Estimated by a model fitted to DFT

Compound & Theory & Remark & Work of separation [J m-2] \\
\hline
Fe(110) on SrHfO3(001) (orthorhombic perovskite structure) & ML-predicted r2SCAN+rVV10 & this method failed a lab check: a work of adhesion's change between two substrates & 1.7 \\
fcc Cu(100)/orthorhombic SrNbO3(101) interface & ML-predicted r2SCAN+rVV10 & - & 1.7 \\
monoclinic Ta2Se3(10-1)/cubic NaF(100) interface & ML-predicted r2SCAN+rVV10 & this method failed a lab check: work of separation & 0.3 \\
trigonal TiTe2(0001)/hexagonal Pr(0001) interface & ML-predicted r2SCAN+rVV10 & - & 2.1 \\
CrB-type NiB(010)/cubic SrTiO3(100) interface & ML-predicted r2SCAN+rVV10 & this method failed a lab check: work of separation & 1 \\
P63/mmc Ru(10-11) on Pmmn Ag3Sn(001) & ML-predicted r2SCAN+rVV10 & - & 3.2 \\
cubic TbHg(110)/orthorhombic Ta5B6(010) interface & ML-predicted r2SCAN+rVV10 & - & 3.2 \\
tetragonal BaMoO4(001)/orthorhombic SrSnO3(010) interface & ML-predicted r2SCAN+rVV10 & - & 1.3 \\
CsCl-type NdHg(111)/hexagonal HfB2(10-11) interface & ML-predicted r2SCAN+rVV10 & - & 2.5 \\
P63/mmc AgCoO2(0001) on R-3 La4Ti3O12(0001) & ML-predicted r2SCAN+rVV10 & - & 1.3 \\
orthorhombic CoB(001)/trigonal Li2ZrF6(10-10) interface & ML-predicted r2SCAN+rVV10 & this method failed a lab check: work of separation & 0.6 \\
hexagonal VB2(10-12)/cubic CdS(110) interface & ML-predicted r2SCAN+rVV10 & this method failed a lab check: work of separation & 1.9 \\